Calculated results with some random noise added

Crystal & Symmetry & Case & Functional & Remark & Result \\
\hline
4H-SiC & P63mc & B on the C site & approximate HSE06 & - & transition level below conduction band (0/-1) 2.04 eV \\
corundum (Al2O3) & - & F on O's site next to Zr on Al's site & approximate HSE06 & - & ε(0/-1) measured down from the conduction band edge 1.93 eV \\
wurtzite GaN & P63mc & complex of beryllium substituting for gallium and a missing gallium atom & approximate HSE06 & Be_Ga–v_Ga(-4) may not be converged; Be_Ga–v_Ga can rearrange into a lower defect & transition level below conduction band (-3/-4) -0.3 eV \\